Output of a DFT surrogate for real and hypothetical materials (not first-principles results).

[ML-DFT-r2SCAN] Ag2AlBSe4 (I-4), Al and B on each other's sites, charge: 0: site-exchange energy for two neighboring atoms = 0.16 eV
[ML-r2SCAN+rVV10] CdCo₂NbP₃ (P3m1): shear modulus = 56 GPa